At the ML-r²SCAN+rVV10 level, CaLa$_{3}$MgAg$_{3}$Te$_{8}$ [P$\bar{1}$] shows a mean electron mass of 0.71 m_e. According to ML-r²SCAN, PbBiAsO$_{5}$ [P3$_{1}$] has a mean electron mass of 0.82 m_e. According to ML-r²SCAN+U, MnCo$_{7}$Bi$_{8}$F$_{41}$ [C2/c] has a mean electron mass of 19.2 m_e. At the ML-r²SCAN level, CsGeON [Pca2$_{1}$] shows a mean electron mass of 0.35 m_e. According to ML-r²SCAN+rVV10, NaTcHBr$_{6}$ [P1] has a mean electron mass of 8.1 m_e. According to ML-r²SCAN+rVV10, Mg2Ga2Te5 [P-3m1] has a mean electron mass of 0.144 m_e. At the ML-r²SCAN+rVV10 level, Ca$_{2}$Y$_{9}$Al$_{3}$Te$_{18}$S$_{2}$ [P$\bar{1}$] shows a mean electron mass of 0.66 m_e. According to ML-r²SCAN, Al$_{2}$CdO$_{4}$ [Fd$\bar{3}$m] has a mean electron mass of 0.35 m_e. According to ML-r²SCAN, K$_{2}$NaBrF$_{6}$ [I4/mmm] has a mean electron mass of 2.75 m_e. According to ML-r²SCAN+rVV10, C$_{13}$H$_{9}$TiF$_{2}$N$_{2}$S [Cc] has a mean electron mass of 7.6 m_e. At the ML-r²SCAN+rVV10 level, RbCaYBr$_{6}$ [P$\bar{3}$1c] shows a mean electron mass of 6.8 m_e. At the ML-r²SCAN+rVV10 level, C15H9BrMnN3O3 [P-1] shows a mean electron mass of 8.7 m_e. At the ML-r²SCAN+rVV10 level, Fr2LiTaS4 [Fddd] shows a mean electron mass of 1.64 m_e. At the ML-r²SCAN+U level, Cs$_{2}$LiVOF$_{5}$ [I4mm] shows a mean electron mass of 18.4 m_e. At the ML-r²SCAN level, InMo$_{3}$F$_{12}$ [R$\bar{3}$] shows a mean electron mass of 1.62 m_e. According to ML-r²SCAN, K2Ag2NpSe4 [C2/m] has a mean electron mass of 6.6 m_e. At the ML-r²SCAN+rVV10 level, Ba$_{6}$Sr$_{3}$Ge$_{3}$Se$_{5}$S$_{10}$ [Cc] shows a mean electron mass of 1.10 m_e. According to ML-r²SCAN, HfZrN$_{2}$Te [P2$_{1}$/m] has a mean electron mass of 0.70 m_e. According to ML-r²SCAN+U+rVV10, Rb$_{8}$Na$_{3}$LiCr$_{4}$H$_{24}$ [Pc] has a mean electron mass of 1.99 m_e. According to ML-r²SCAN, ScAl3Se6 [P-31c] has a mean electron mass of 2.24 m_e. According to ML-r²SCAN, Li$_{2}$HfCu$_{3}$WN$_{5}$ [Pc] has a mean electron mass of 0.80 m_e. According to ML-r²SCAN, Na2SrF4 [Pbam] has a mean electron mass of 0.57 m_e. According to ML-r²SCAN, SrVF$_{7}$ [P2$_{1}$/m] has a mean electron mass of 18.0 m_e. At the ML-r²SCAN level, Rb$_{2}$PbO$_{3}$ [P6$_{3}$/mcm] shows a mean electron mass of 0.39 m_e. According to ML-r²SCAN+U, GeF$_{2}$ [Fm$\bar{3}$m] has a mean electron mass of 0.67 m_e. According to ML-r²SCAN+U, Rb$_{2}$Co$_{2}$AmO$_{6}$ [Cm] has a mean electron mass of 9.0 m_e. According to ML-r²SCAN+rVV10, Cs3RbCu2P2 [Pm] has a mean electron mass of 0.43 m_e. According to ML-r²SCAN, Hf2Ag4Te3S3 [Pm] has a mean electron mass of 0.74 m_e. According to ML-r²SCAN+U, Sr9Ni7O21 [P1] has a mean electron mass of 13.7 m_e. According to ML-r²SCAN+U, Ge$_{3}$O$_{4}$F$_{2}$ [P2$_{1}$2$_{1}$2$_{1}$] has a mean electron mass of 1.15 m_e. At the ML-r²SCAN+U level, AlNiVO$_{6}$ [P4$_{2}$nm] shows a mean electron mass of 1.31 m_e. At the ML-r²SCAN level, Ra$_{2}$HBr$_{2}$F [P4/nmm] shows a mean electron mass of 0.55 m_e.